Approximate values: calculated results with some random noise added.

The approximate r2SCAN (VASP, relaxed) number for the impurity segregation energy from the bulk of germanium contacted by amorphous Ti₀.₅₀Ge₀.₅₀ (sample 2) with Ga in place of Ge at site 1 of plane 3 (4 neighboring Ge atoms) is -0.21 eV.
Evaluating the impurity segregation energy from the bulk for silicon contacted by amorphous Ti₀.₅₀Si₀.₅₀ (sample 23) with B in place of Si at site 1 of plane 2 (4 neighboring Si atoms) with approximate HSE06 (VASP, unrelaxed, k points: 2) gives about -0.68 eV.
In the case of Si₀.₅Ge₀.₅ contacted by an amorphous Ti₀.₅₀(Si,Ge)0.50 film containing carbon on germanium site 5 (adjacent to 4 Ti, 1 Ge and 1 Si, sample 5), the impurity segregation energy from the bulk from approximate r2SCAN (VASP, relaxed) is about -0.93 eV.
Here the impurity segregation energy from the bulk for an amorphous Ti₀.₅₀(Si,Ge)0.50 contact on Si₀.₅Ge₀.₅ (sample 14) with P next to 1 Ti, 2 Ge and 4 Si atoms at void site 1 of the film is given by approximate r2SCAN (Ansatz, on VASP's structure) as 0.99 eV.
For the As-for-Ge substitution at plane 2, site 3 (1 Ge + 3 Si coordination) in a-Ti₀.₅₀(Si,Ge)0.50-on-Si₀.₅Ge₀.₅ contact sample 11, the impurity segregation energy from the bulk expected from approximate HSE06+SOC is about -0.8 eV.
In the approximate HSE06 (VASP, unrelaxed) description of Ga for Si in plane 2 (site 6, with 2 Ti and 4 Si as neighbours) at a contact of amorphous Ti0.50Si0.50 on Si, wide sample 3, the impurity segregation energy from the bulk is -1.2 eV.
For reference, the approximate r2SCAN (Ansatz, on VASP's structure, k points: 4) impurity segregation energy from the bulk for substitutional Se on Si site 1 (3 Ge and 1 Si neighbors) in layer 3 of the a-Ti₀.₃₃(Si,Ge)0.67/Si₀.₅Ge₀.₅ interface (sample 4) is -1.28 eV.
For Se_Si at the a-Ti₀.₅₀Si₀.₅₀/Si contact (sample 23, plane 2, site 4, neighbours: 2 Ti, 3 Si), the impurity segregation energy from the bulk at the approximate r2SCAN (VASP, relaxed) level of theory is -2.1 eV.
The approximate r2SCAN (VASP, relaxed) impurity segregation energy from the bulk for the arsenic impurity occupying silicon site 1 in plane 4, surrounded by 4 Si, at an amorphous Ti₀.₅₀Si₀.₅₀ contact on silicon (wide sample 5) is -0.78 eV.
In approximate HSE06+SOC, the impurity segregation energy from the bulk associated with the Al_Si impurity at film site 20 in wide sample 3 of the Si/a-Ti₀.₅₀Si₀.₅₀ interface (local coordination 6 Ti + 4 Si) is -1.2 eV.
Here the impurity segregation energy from the bulk for substitutional As on Si site 6, coordinated by 2 Ti, 2 Ge and 1 Si, in the amorphous layer at the Ti₀.₅₀(Si,Ge)0.50/Si₀.₅Ge₀.₅ interface (wide sample 6) is given by approximate HSE06+SOC as about -1.50 eV.
Estimated impurity segregation energy from the bulk for Se for Si in the film (site 1, with 3 Ti and 3 Si as neighbours) at a contact of amorphous Ti0.50Si0.50 on Si, sample 13 (approximate HSE06+SOC): about -2.6 eV.
For In for Si in plane 1 (site 1, with 3 Ti, 2 Ge and 1 Si as neighbours) at a contact of amorphous Ti0.62(Si,Ge)0.38 on Si0.5Ge0.5, sample 3, approximate r2SCAN (Ansatz, on VASP's structure, spin orbit: False) gives the impurity segregation energy from the bulk as about -1.17 eV.
According to approximate HSE06+SOC, the impurity segregation energy from the bulk for substitutional Al on Si site 2 (2 Ge and 2 Si neighbors) in layer 2 of the a-Ti₀.₅₀(Si,Ge)0.50/Si₀.₅Ge₀.₅ interface (sample 5) equals about -0.42 eV.
